Values estimated by a neural network for known or invented materials.

We ran ML-DFT (r2SCAN) on ThTi2Fe9 in R-3m and found that its quasi-static Q_LSPR (−ε_1/ε_2) at 633 nm is 0.07.